ML BiOI supported on 1T-TaSe$_{2}$ / ML-r2SCAN+rVV10 with HSE06 band edges (remark: this method failed a lab check) / n-type Schottky barrier height: 0.2 eV
ML WSi$_{2}$N$_{4}$ supported on Ni(111) / ML-r2SCAN+rVV10 with HSE06 band edges (remark: this method failed a lab check) / n-type Schottky barrier height: 0.8 eV
ML PdS$_{2}$ supported on Cu(111) / ML-r2SCAN+rVV10 with HSE06 band edges (remark: this method failed a lab check) / n-type Schottky barrier height: 0.6 eV
ML α-In$_{2}$Se$_{3}$ (octahedral In down) supported on Zr(10$\bar{1}$0) / ML-r2SCAN+rVV10 with HSE06 band edges (remark: this method failed a lab check) / n-type Schottky barrier height: 0.1 eV
ML SnO supported on CoSi$_{2}$(111) / ML-r2SCAN+rVV10 with HSE06 band edges (remark: this method failed a lab check) / n-type Schottky barrier height: 1.6 eV
monolayer SnS on Ta(100) / ML-r2SCAN+rVV10 with HSE06 band edges (remark: this method failed a lab check) / n-type Schottky barrier height: 0.9 eV
ML PbI$_{2}$ supported on TiS$_{2}$ / ML-r2SCAN+rVV10 with HSE06 band edges (remark: this method failed a lab check) / n-type Schottky barrier height: 1.7 eV
ML BiOBr supported on Pd(100) / ML-r2SCAN+rVV10 with HSE06 band edges (remark: this method failed a lab check) / n-type Schottky barrier height: -0.2 eV
monolayer HfS2 on Ru(11-20) / ML-r2SCAN+rVV10 with HSE06 band edges (remark: this method failed a lab check) / n-type Schottky barrier height: 0.6 eV
ML MoSe$_{2}$ supported on VS$_{2}$ / ML-r2SCAN+rVV10 with HSE06 band edges (remark: this method failed a lab check) / n-type Schottky barrier height: 1.5 eV
ML GaTe supported on Ag(111) / ML-r2SCAN+rVV10 with HSE06 band edges (remark: this method failed a lab check) / n-type Schottky barrier height: 0.4 eV
ML GaSe supported on TiC(100) / ML-r2SCAN+rVV10 with HSE06 band edges (remark: this method failed a lab check) / n-type Schottky barrier height: 1.0 eV
ML antimonene supported on Ir(100) / ML-r2SCAN+rVV10 with HSE06 band edges (remark: this method failed a lab check) / n-type Schottky barrier height: 1.0 eV
monolayer SnO on PdBi2 / ML-r2SCAN+rVV10 with HSE06 band edges (remark: this method failed a lab check) / n-type Schottky barrier height: 1.5 eV
ML TiS$_{3}$ supported on Al(111) / ML-r2SCAN+rVV10 with HSE06 band edges (remark: this method failed a lab check) / n-type Schottky barrier height: 0.2 eV
ML InSe supported on VS$_{2}$ / ML-r2SCAN+rVV10 with HSE06 band edges (remark: this method failed a lab check) / n-type Schottky barrier height: 1.4 eV